According to ML-r2SCAN, Zn4SnSi3 (space group Pm) has a bulk-to-shear modulus ratio of 2.11.

At the ML-r2SCAN level, YMg6Mn3Zn3 (space group C2/m) shows a bulk-to-shear modulus ratio of 1.47.

At the ML-r2SCAN+rVV10 level, CuZnCr4S8 (space group F-43m) shows a bulk-to-shear modulus ratio of 2.52.

According to ML-r2SCAN, Ba2PdAuZn4 (space group Amm2) has a bulk-to-shear modulus ratio of 2.61.